Output of a DFT surrogate for real and hypothetical materials (not simulated directly):

Calculations on a (010)-oriented surface of LaSiP₃ (P2₁/c) with an ML model of the study of adsorption in HSE06+D4 (starting from r2SCAN's structures) yield an adsorption energy of H2O by HSE06+D4 of -0.9 eV.
Calculations on a (112)-oriented surface of Ba₂Sr₄PbBiON (Pmmm) with ML-RPBE yield an adsorption energy of CO by RPBE of -1.1 eV.
With ML-DFT (r2SCAN), we obtain for the (11-20) surface of TiNb2C3 (P-3m1) an adsorption energy of H by r2SCAN of -0.2 eV.
With ML-DFT (r2SCAN), we obtain for a (110)-oriented surface of LaMg₂Ir₂ (I4/mmm) an adsorption energy of CO by r2SCAN of -2.4 eV.
Calculations on a (103)-oriented surface of NbV₅Ru₄ (P4/mmm) with ML-DFT (r2SCAN) yield an adsorption energy of H by r2SCAN of -1.0 eV.
With ML-RPBE, we obtain for a (101)-oriented surface of Ti₁₁Ge₈ (Pnma) an adsorption energy of N by RPBE of -2.3 eV.
Calculations on a (001)-oriented surface of Cr₁₃S₂ (P-1) with ML-RPBE yield an adsorption energy of H by RPBE of -0.5 eV.
Calculations on a (110)-oriented surface of Cu₅Hg₂BeGe₂Te₁₀ (I-4) with an ML model of the study of adsorption in HSE06+D4 (starting from r2SCAN's structures) yield an adsorption energy of S by HSE06+D4 of -0.2 eV.
Calculations on the (110) surface of RbRhP2O7 (P21/c) with an ML model of the study of adsorption in HSE06 (starting from r2SCAN+rVV10's structures) yield an adsorption energy of H by HSE06 of -0.8 eV.
With ML-DFT (r2SCAN), we obtain for a (0001)-oriented surface of Ru₇ScGe₁₂ (R3m) an adsorption energy of Cl by r2SCAN of -1.4 eV.
With an ML model of the study of adsorption in HSE06 (starting from r2SCAN's structures), we obtain for the (001) surface of Co8B8Ru3Rh (P2/m) an adsorption energy of H by HSE06 of -0.6 eV.
Calculations on a (110)-oriented surface of ScGa₃FeCu₃Ir₅ (Pmm2) with ML-RPBE yield an adsorption energy of N by RPBE of -0.4 eV.
Calculations on a (010)-oriented surface of Sr₃Sn₂C₃O₈ (Fmm2) with ML-DFT (r2SCAN) yield an adsorption energy of NH3 by r2SCAN of -1.0 eV.
Calculations on a (301)-oriented surface of LiY₄Mg₃ (I4/mmm) with ML-RPBE yield an adsorption energy of N by RPBE of -2.4 eV.
Calculations on a (11-20)-oriented surface of Ge₆SiO₈ (P6₃mc) with ML-DFT (r2SCAN) yield an adsorption energy of OH by r2SCAN of 0.3 eV.
With ML-RPBE, we obtain for a (131)-oriented surface of Sr₂CaSbO₆ (C2/m) an adsorption energy of O by RPBE of 2.1 eV.